Learned estimates of DFT results for materials that may not exist (not first-principles results)

Compound  Method  Remark  Result
P63/mmc K3P(0001) on P-31m BaSb2O6(11-20)  ML-r²SCAN+rVV10 with HSE06 band edges  -  valence band offset E_v(K₃P) − E_v(BaSb₂O₆) 3.69 eV
AlInAs₂(100) [zincblende (110)] covered by Bi₂MgO₆(110)  ML-r²SCAN+rVV10 with HSE06 band edges  -  valence band offset E_v(Bi₂MgO₆) − E_v(AlInAs₂) -1.61 eV
SrCaSi(001) covered by trigonal SiO₂(101̄0)  ML-r²SCAN+rVV10 with HSE06 band edges  -  valence band offset E_v(SiO₂) − E_v(SrCaSi) -4.77 eV
ZnSe(110) covered by SnSe₂(0001)  ML-r²SCAN+rVV10 with HSE06 band edges  -  valence band offset E_v(SnSe₂) − E_v(ZnSe) -0.32 eV
InGaAs₂(100) [zincblende (110)] covered by NaCl(100)  ML-r²SCAN+rVV10 with HSE06 band edges  -  valence band offset E_v(NaCl) − E_v(InGaAs₂) -3.43 eV
P4/nmm PrOI(001) on P63mc MgTe(10-10)  ML-r²SCAN+rVV10 with HSE06 band edges  4f levels left out  valence band offset E_v(PrOI) − E_v(MgTe) -1.08 eV
P-62m SrP(10-10) on C2/m As2Te3(001)  ML-r²SCAN+rVV10 with HSE06 band edges  -  valence band offset E_v(SrP) − E_v(As₂Te₃) 0.07 eV
Ta₂O₅(111) covered by LaRhO₃(110)  ML-r²SCAN+rVV10 with HSE06 band edges  -  valence band offset E_v(LaRhO₃) − E_v(Ta₂O₅) 1.76 eV
GeSb₂Te₄(0001) covered by SiO₂(001) (I4̄2d)  ML-r²SCAN+rVV10 with HSE06 band edges  -  valence band offset E_v(SiO₂) − E_v(GeSb₂Te₄) -4.34 eV
SrCu₂O₂(101) covered by cubic CdSe(100)  ML-r²SCAN+rVV10 with HSE06 band edges  -  valence band offset E_v(CdSe) − E_v(SrCu₂O₂) -0.01 eV
CuInS₂(101) covered by BaS(100)  ML-r²SCAN+rVV10 with HSE06 band edges  -  valence band offset E_v(BaS) − E_v(CuInS₂) -0.60 eV
Cmc21 Rb2Se3(010) on P42/mnm ZnF2(100)  ML-r²SCAN+rVV10 with HSE06 band edges  -  valence band offset E_v(Rb₂Se₃) − E_v(ZnF₂) 4.17 eV
As₂Se₃(010) covered by NaH(100)  ML-r²SCAN+rVV10 with HSE06 band edges  -  valence band offset E_v(NaH) − E_v(As₂Se₃) 0.16 eV
BP(110) covered by LiI(100)  ML-r²SCAN+rVV10 with HSE06 band edges  -  valence band offset E_v(LiI) − E_v(BP) -1.16 eV
BaCu₄S₃(011) covered by Mg₃P₂(110)  ML-r²SCAN+rVV10 with HSE06 band edges  -  valence band offset E_v(Mg₃P₂) − E_v(BaCu₄S₃) -0.70 eV
P-3m1 SnSe2(0001) on Pnnm In4Te3(010)  ML-r²SCAN+rVV10 with HSE06 band edges  -  valence band offset E_v(SnSe₂) − E_v(In₄Te₃) -1.18 eV